| Crystal | Space group | Case | Functional | Remark | Result |
|---|---|---|---|---|---|
| Fm-3m Pt(110) on R-3m RbHoSe2(11-20), fit 4 | - | - | ML-r2SCAN+rVV10 | this method failed a lab check | separation work 1.88 J/m2 |
| Y4Bi3Te | R-3m | - | ML-r2SCAN | - | compression modulus 59 GPa |
| LaNaS2 | R-3m | (10-14) face | ML-r2SCAN | - | ionization potential 5.17 eV |
| Nb2Sn2O7 | P2/c | (010) face | ML-r2SCAN | - | ΔE_CH3* (r2SCAN) 1.26 eV |
| Sc9Ni2GeTe5 | Pmna | - | ML-PBEsol + spin-orbit coupling | - | resistivity ρ at 300 K 141 μΩ·cm |
| Al2CuPt9 | P4/mmm | - | ML-r2SCAN | - | plasma energy ħω_p 4.87 eV |
| AuSn7ScCa9Sr3 | Pmc21 | - | ML-r2SCAN | - | compression modulus 37.1 GPa |
| Pt2Zr | Pnma | (013) face | an ML model of the study of adsorption in HSE06+D4 (starting from r2SCAN's structures) | - | OH adsorption energy (HSE06+D4) -1.53 eV |
| Al2InNb | P4/mmm | (111) face | ML-r2SCAN+rVV10 | - | surface energy 1.07 J/m2 |
| Nb(110) on ScN(001) (rock salt structure) | - | - | ML-r2SCAN+rVV10 with HSE06 band edges | - | n-type barrier height -0.43 eV |
| MgSr2Sb2 | P42/mcm | (110) face, from the bulk band edges | ML-HSE06 | - | ionization potential 3.38 eV |
| Mg2BrCl3 | R-3m | Mn-on-Mg substitution | ML-HSE06 | further charges may be stable | E(0/+) - E_VBM 0.99 eV |